# Estimates from a network trained on simulations for materials that may not exist (not calculations)

amorphous SiO2/HfO2 with a mixed-oxide dipole layer (75% Ac, 25% Al) by ML-r²SCAN (remark: a learned potential made the glass; this method failed a lab check; the HfO2 is largely crystalline) -> ΔVt -0.480 V
a-SiO2/a-HfO2 heterostructure with a ternary oxide interlayer of 50 cation% Be and 50 cation% Ti at a cation sheet density of 3.6×10¹⁴ cm⁻² by ML-r²SCAN (remark: a learned potential made the glass; this method failed a lab check; the HfO2 is largely crystalline) -> ΔVt 0.030 V
amorphous SiO2/HfO2 with a mixed-oxide dipole layer (75% V, 25% Gd) by ML-r²SCAN (remark: a learned potential made the glass; this method failed a lab check; the HfO2 is largely crystalline) -> ΔVt -0.240 V
a-SiO2/a-HfO2 heterostructure with a ternary oxide interlayer of 50 cation% Dy and 50 cation% Sn at a cation sheet density of 3.6×10¹⁴ cm⁻² by ML-r²SCAN (remark: a learned potential made the glass; this method failed a lab check; the HfO2 is largely crystalline) -> ΔVt -0.201 V